According to ML-r²SCAN, Dy2FeB6 in Pmma (remark: 4f levels left out) has a predicted band gap of 0.00 eV.

According to an ML model of a learned potential, non-crystalline Si-Sr-O (cation ratio Si:Sr = 87:13) has a density of 2.50 g/cm³.

At the ML-r²SCAN+rVV10 level, iridium(111)/orthorhombic perovskite-type sodium tantalate (010) (remark: this method failed a lab check) shows a work of separation of 0.68 J/m².

At the ML-r²SCAN with HSE06 band edges level, ScSe on β-Ga2O3(010) (remark: this method failed a lab check) shows an electron barrier of 0.13 eV.

According to ML-r²SCAN+rVV10, the NaTlZrBr6(10-10) surface in P31m (from the bulk band edges) has an ionization energy of 6.71 eV.

According to ML-r²SCAN with HSE06 band edges, a Hf vacancy (V_Hf) in Na2HfGe2O7 in P-1 (in the growth environment that most promotes this defect) (remark: further charges may be stable) has a formation energy with Fermi level in mid gap of 5.15 eV.

At the ML-r²SCAN+rVV10 level, the Sr5La2O8(0 1 1) surface in Cmcm shows an ionization energy of 3.93 eV.

At the ML-r²SCAN with HSE06 band edges level, a Ge-on-C substitution (Ge_C) in SiC in P63mc (remark: further charges may be stable) shows a transition level above valence band (0/-1) of 3.28 eV.